Every entry in this file is a machine-learned estimate of what the listed functional would return, not a calculated or measured result. Some random noise has been added.

In the case of the Na interstitial sitting between the ScNi2Ga (relaxed from COD 1523490) film and the Si(111) surface (remark: an idealized interface), the segregation energy per atom (most stable interface position minus a position inside the semiconductor) from estimated r2SCAN is about -0.83 eV.
The estimated r2SCAN energy of segregation (dopant at the optimal interface site minus dopant in the semiconductor) for one Sn atom in place of a host Si atom at the junction of Yb and Si(001) (remark: an idealized interface) is about -0.8 eV.
Note that the estimated HSE06 pairing energy (isolated neutral defects minus neutral pair, positive if bound) for the first-neighbour pair formed by a single Ru interstitial and the As_Si substitutional defect in silicon is about 0.5 eV.
What does estimated HSE06 give for the pair dissociation energy (energy needed to split the neutral pair into isolated neutral defects) of the product of the Sc interstitial falling into a vacancy left by a missing O atom in cuprite Cu2O? 1.33 eV.
We report the estimated r2SCAN segregation energy (dopant energy at the best interface site minus that inside the semiconductor) for an interstitial Cu atom placed at the Cu-on-Si(001) interface (remark: an idealized interface) as -1.8 eV.
Checked the estimated r2SCAN segregation energy per dopant atom for the C_Si substitutional defect at the junction of ScNiSi and Si(001) (remark: an idealized interface) and got -0.26 eV.
With estimated r2SCAN, the relaxed separation work (lower of the values for leaving the impurity on the film or on the substrate) for the Cu(111)/TaN-ended TaN(11-21) (ε-TaN structure) stack with 5.7 atoms/nm² of F between the layers (remark: not checked against measurements) is 0.41 J/m².
For a substitutional P atom at an interface site in the NbPt2 (relaxed from COD 1523673)/Si(111) stack (remark: an idealized interface), we find the estimated r2SCAN best-site segregation energy to be -1.35 eV.
The entry for Pd(111) deposited over H at 2.7 atoms per nm² on HfO2(110) (polar orthorhombic hafnia structure) (remark: not checked against measurements) records the estimated r2SCAN work of separation as 1.2 J/m².
The entry for a single Cl interstitial directly beside vanadium at a site normally held by Si in orthorhombic Si2N2O records the estimated HSE06 complex binding energy (sum of the two neutral formation energies minus that of the neutral pair) as 5.1 eV.
